Task: estimate the ML-PBEsol result for the (111) surface of La6Cu6O17 (C2/m).
Answer: γ_surf 0.98 J m-2

Task: estimate the ML-r2SCAN result for the (02-21) surface of ScVCoB6 (R-3c).
Answer: γ_surf 2.53 J m-2

Task: estimate the ML-r2SCAN result for the (101) surface of CaMn4Ge6 (I-42m).
Answer: γ_surf 0.90 J m-2

Task: estimate the ML-r2SCAN result for Dy1 Hf1 I1 N2 (01-13) (P3m1).
Answer: γ_surf 0.75 J m-2

Task: estimate the ML-r2SCAN result for the (001) surface of YTeI (Pmmn).
Answer: γ_surf 0.03 J m-2

Q: What does ML-r2SCAN give for Ir1 Ni2 Rh1 Sc4 (10-14) (R-3m)?
A: The γ_surf is 1.76 J m-2.

Q: What does ML-r2SCAN give for Bi1 O4 P1 (201) (P213)?
A: The γ_surf is 0.62 J m-2.

Q: What does ML-r2SCAN+rVV10 give for Al3 As1 Se3 (21-31) (R3m)?
A: The γ_surf is 0.76 J m-2.

Q: What does ML-r2SCAN+rVV10 give for Ca2 In1 Nb4 (0001) (R-3m)?
A: The γ_surf is 0.58 J m-2.

Q: What does ML-r2SCAN+rVV10 give for Cd1 In1 K1 N2 (101) (P2/m)?
A: The γ_surf is 0.78 J m-2.

Q: What does ML-r2SCAN+U give for Br1 K1 O4 (102) (Pnma)?
A: The γ_surf is 0.17 J m-2.

Q: What does ML-r2SCAN give for Ru1 Si3 Sr2 (010) (Imm2)?
A: The γ_surf is 0.80 J m-2.